Estimates, from a fitted model

ML-estimated formation enthalpy of CuSrH4 at 300 K: -0.18 eV atom⁻¹
ML-estimated formation enthalpy of Ba<sub>3</sub>Ce<sub>4</sub>Te<sub>6</sub>Se<sub>3</sub> at 300 K: -2.01 eV atom⁻¹
ML-estimated formation enthalpy of diniobium carbide at 300 K: -0.50 eV atom⁻¹
ML-estimated formation enthalpy of Cr<sub>3</sub>Si<sub>3</sub>Ru<sub>4</sub> at 300 K: -0.41 eV atom⁻¹